compound, space group, case, method, remark, IP [eV]
Li3PaO4, I4/mmm, "(110) surface, from the bulk band edges", ML-r²SCAN, -, 5.2
LiMgGaN2, P21/c, "(010) surface, from the bulk band edges", ML-r²SCAN, -, 4.5
AlGeCN (11-20) surface, P3m1, from the bulk band edges, ML-HSE, -, 6.1
TiHfBa2O6 (102) surface, P4mm, from the bulk band edges, ML-HSE, -, 6.7
Al3Pm3SiO11 (001) surface, P2/c, from the bulk band edges, ML-HSE, 4f levels left out, 7.5
Be2La2O5 (101) surface, Pnma, from the bulk band edges, ML-HSE, -, 5.7
RhSr2SbO6 (311) surface, Fm-3m, from the bulk band edges, ML-HSE, -, 5.3
BiCdBaF (100) surface, P4/nmm, from the bulk band edges, ML-HSE, -, 3.4